These calculated values have been blurred a little, so none is exact

With approximate DFT-HSE06, we obtain for Sn incorporated on the Ga sublattice neighboring In incorporated on the Ga sublattice (SnGa–InGa) in zinc-blende gallium arsenide [F-43m, cubic] a complex binding energy (In_Ga^{0} + Sn_Ga^{+} -> (In_Ga-Sn_Ga)^{+}, positive if bound) of 0.24 eV.

With approximate DFT-HSE06, we obtain for F at an interstitial site neighboring Si incorporated on the Ga sublattice (F_i–Si_Ga) in α-gallium nitride (remark: F_i can rearrange into a lower defect) a complex binding energy (EF at midgap, positive if bound) of 0.37 eV.

Calculations on As on Si's site next to a vacancy of Si in alpha-quartz SiO2 [P3221] with approximate DFT-HSE06 (remark: As_Si–v_Si(+1) may not be converged) yield a (+/0) thermodynamic transition level above the valence band edge of 2.46 eV.

With approximate DFT-HSE06, we obtain for Mg on Zr's site next to Ti on Zr's site in monoclinic ZrO2 [P21/c] a complex binding energy (Mg_Zr^{2-} + Ti_Zr^{0} -> (Mg_Zr-Ti_Zr)^{2-}, positive if bound) of 0.07 eV.

With approximate DFT-HSE06, we obtain for N at an interstitial site neighboring S incorporated on the O sublattice (N_i–S_O) in monoclinic hafnium oxide (remark: S_O–N_i(+3) can rearrange into a lower defect; S_O–N_i(+1) can rearrange into a lower defect; S_O–N_i can rearrange into a lower defect; a level of S_O–N_i may be missing) a (3+/+) thermodynamic transition level above the valence band edge of 1.99 eV.

With approximate DFT-HSE06, we obtain for the In vacancy neighboring Li incorporated on the Zn sublattice (VIn–LiZn) in IGZO (InGaZnO4) [P2/m, monoclinic] (an ordered alloy) (remark: Li_Zn–v_In(-4) may not be converged; Li_Zn–v_In can rearrange into a lower defect) a complex binding energy (Li_Zn^{-} + V_In^{3-} -> (Li_Zn-V_In)^{4-}, positive if bound) of -1.31 eV.

With approximate DFT-HSE06, we obtain for a substitutional Si impurity neighboring a substitutional N impurity (SiGe–NGe) in diamond-cubic germanium [Fd-3m, cubic] a donor ionization energy (+/0) of 0.82 eV.

With approximate DFT-HSE06, we obtain for H at an interstitial site neighboring Si incorporated on the Hf sublattice (H_i–Si_Hf) in ordered Hf0.5Zr0.5O2 [Pc, monoclinic] (an ordered alloy) a complex binding energy (neutral defects, positive if bound) of 1.41 eV.

Calculations on O on S's site next to a vacancy of S in 2H-WS2 [P63/mmc] with approximate DFT-HSE06 yield a complex binding energy (O_S^{0} + V_S^{-} -> (O_S-V_S)^{-}, positive if bound) of -0.33 eV.

With approximate DFT-HSE06, we obtain for a sulfur–molybdenum divacancy (VS–VMo) in 2H-molybdenum disulfide [P63/mmc, hexagonal] (remark: v_Mo–v_S(-3) may not be converged) a (2−/3−) thermodynamic transition level above the valence band edge of 1.9 eV.

Calculations on S incorporated on the O sublattice neighboring Cl incorporated on the O sublattice (SO–ClO) in wurtzite zinc oxide [P63mc, hexagonal] with approximate DFT-HSE06 yield a complex binding energy (Cl_O^{+} + S_O^{0} -> (Cl_O-S_O)^{+}, positive if bound) of -0.17 eV.

Calculations on Mg incorporated on the Si sublattice neighboring C incorporated on the N sublattice (MgSi–CN) in beta-silicon nitride [P63/m, hexagonal] with approximate DFT-HSE06 (remark: C_N–Mg_Si(+3) can rearrange into a lower defect; C_N–Mg_Si can rearrange into a lower defect) yield a (3+/2+) thermodynamic transition level above the valence band edge of 0.25 eV.

Calculations on interstitial Al (Al_i) diffusion in yttrium fluoride (YF3) [Pnma, orthorhombic] (orthorhombic, q = +1) with approximate DFT-HSE06 yield an energy barrier for migration along [0 1 0] of 0.9 eV.

Calculations on Na incorporated on the Mg sublattice neighboring Na incorporated on the Mg sublattice (NaMg–NaMg) in rock-salt magnesium oxide with approximate DFT-HSE06 yield an acceptor ionization energy (0/−) of 0.02 eV.

With approximate DFT-HSE06, we obtain for Zn incorporated on the In sublattice neighboring Cd incorporated on the In sublattice (ZnIn–CdIn) in zinc-blende indium phosphide [F-43m, cubic] (remark: Cd_In–Zn_In(-1) may not be converged) a complex binding energy (Cd_In^{-} + Zn_In^{-} + h⁺ -> (Cd_In-Zn_In)^{-}, positive if bound) of 0.19 eV.

Calculations on C on N's site next to S on N's site in BN [F-43m] with approximate DFT-HSE06 yield a complex binding energy (C_N^{0} + S_N^{+} -> (C_N-S_N)^{+}, positive if bound) of 0.52 eV.

Calculations on Mg incorporated on the Ga sublattice neighboring Mg incorporated on the Ga sublattice (MgGa–MgGa) in β-gallium oxide with approximate DFT-HSE06 yield a complex binding energy (neutral defects, positive if bound) of -0.7 eV.

Calculations on C on Si's site next to interstitial F in 4H-SiC [P63mc] with approximate DFT-HSE06 (remark: the host may rearrange around C_Si–F_i(+1); C_Si–F_i can rearrange into a lower defect) yield a (+/−) thermodynamic transition level above the valence band edge of 2.16 eV.

Calculations on interstitial Sb (Sb_i) diffusion in carbon (C) [Fd-3m, cubic] (diamond-cubic, q = +1, unpaired electrons: 2) with approximate DFT-r2SCAN (remark: The final single points moved r2SCAN's barrier by +0.16 eV, so it depends on the k-points, or on which electronic state a run finds; If the spin changes on the way, to 0 unpaired electrons, the barrier in r2SCAN could be as low as 5.20 eV; If the spin changes on the way, to 0 unpaired electrons, the barrier in HSE06 could be as low as 5.27 eV) yield a 3D migration barrier of 5.7 eV.

Calculations on Ca on La's site next to a vacancy of O in rhombohedral LaAlO3 [R-3c] with approximate DFT-HSE06 yield a complex binding energy (EF at midgap, positive if bound) of 0.42 eV.

With approximate DFT-r2SCAN, we obtain for interstitial Au (Au_i) diffusion in aluminum arsenide (AlAs) [F-43m, cubic] (zinc-blende, q = -1) a 3D migration barrier of 0.81 eV.

Calculations on a substitutional Sb impurity neighboring a substitutional As impurity (SbSi–AsSi) in diamond cubic silicon with approximate DFT-HSE06 yield a complex binding energy (neutral defects, positive if bound) of 0.39 eV.

Calculations on V_Ge-mediated Si_Ge diffusion in germanium dioxide (GeO2) [P42/mnm, tetragonal] (rutile, q = -4) with approximate DFT-r2SCAN yield an energy barrier for migration along [0 0 1] of 2.76 eV.

With approximate DFT-HSE06, we obtain for interstitial Zn (Zn_i) diffusion in scandium oxide (Sc2O3) [Ia-3, cubic] (bixbyite, q = +2) a 3D migration barrier of 1.05 eV.